Surrogate-model predictions

Si, mobile interstitial I carrying total charge +1, diamond-cubic by ML-predicted r2SCAN -> diffusion barrier 1.8 eV
polar orthorhombic HfO2 (Pca21), nearest-neighbour configuration of the C-on-Hf substitution and the Be interstitial by surrogate HSE06 (remark: shallow levels aren't counted) -> transition level above valence band (0/-2) 4.37 eV
crystalline InGaZnO4, with Ga and Zn ordered in rows, Be on In's site next to interstitial Fe by ML-HSE06 -> binding energy with the Fermi level at the conduction band's bottom 1.12 eV
In0.5Ga0.5As, with In and Ga in alternate (001) planes (the real alloy is mostly random), Cl occupying one As site immediately neighbouring S on the As sublattice by surrogate HSE06 -> association energy for Cl_As(0) + S_As(+1) → Cl_As–S_As(+1) 0.26 eV
wurtzite GaN, Mg substituting for Ga immediately neighbouring a vacancy left by a missing Ga atom by ML-HSE06 -> fixed-charge binding energy for Mg_Ga(0) + v_Ga(+1) → Mg_Ga–v_Ga(+1) 1.01 eV
zinc-blende GaP, In replacing a Ga atom next to a Zr atom occupying a Ga site by surrogate HSE06 (remark: shallow levels aren't counted) -> thermodynamic charge transition level (0/-1) from the valence band 2.17 eV
3C-SiC, 1NN complex of interstitial H with an interstitial K atom by ML-HSE06 -> equilibrium binding energy at mid-gap -0.06 eV
HfZrO4 (Pc), Hf vacancy and the O_i defect side by side, an ordered alloy by surrogate HSE06 (remark: shallow levels aren't counted) -> -2/-4 ionization level above the VBM 2.26 eV
Cu2O (Pn-3m), vanadium migration by the interstitial mechanism, cuprite, charge +2 by estimated r2SCAN -> migration barrier 0.86 eV
wurtzite ZnO, interstitial Na paired with the H_i defect at nearest-neighbour distance by ML-HSE06 -> binding energy (positive if they attract) (H_i(+1) + Na_i(+1) → H_i–Na_i(+2)) -0.33 eV
zinc-blende AlAs (F-43m), Cl interstitial as a nearest neighbour of the F_As substitutional defect by surrogate HSE06 (remark: shallow levels aren't counted) -> location of ε(+1/-1) above the valence band edge 1.51 eV
Sc2O3, Ta(i) in the +1 charge state, bixbyite by ML-predicted HSE06 -> migration barrier 2.26 eV
cubic BN, Zr_B-V_N pair by ML-HSE06 (remark: shallow levels aren't counted) -> (+1/0) level measured from the valence band maximum 2.96 eV
zinc-blende GaAs, Cd on Ga's site next to interstitial Cu by estimated HSE06 -> binding energy with pair and constituents neutral 1.83 eV
ZrO2 (P42/nmc), vanadium migration by the interstitial mechanism, tetragonal, charge +5 by ML-HSE06 -> migration barrier 2.4 eV
beta-Si3N4, C on Si's site next to Ta on Si's site by surrogate HSE06 (remark: shallow levels aren't counted) -> +1/0 thermodynamic level (from VBM) 3.13 eV